Within ML-r²SCAN+rVV10, YNi$_{2}$(100) [Fd$\bar{3}$m] deposited on Ca$_{3}$VN$_{3}$(100) [Cmcm] is found to have a shortest nearest-neighbour distance across the interface of 1.95 Å.

Within ML-r²SCAN+rVV10, WS$_{2}$(0001) [P6$_{3}$/mmc] deposited on LiBr(100) [Fm$\bar{3}$m] is found to have a shortest nearest-neighbour distance across the interface of 3.47 Å.

TbAs(100) [Fm$\bar{3}$m] deposited on K$_{3}$P(0001) [P6$_{3}$/mmc], lattice match 2 was studied in ML-r²SCAN+rVV10, where its shortest nearest-neighbour distance across the interface equals 3.13 Å.

Within ML-r²SCAN+rVV10, ErNiSb(110) [F$\bar{4}$3m] deposited on CaSnO$_{3}$(001) [Pnma] is found to have a shortest nearest-neighbour distance across the interface of 1.98 Å.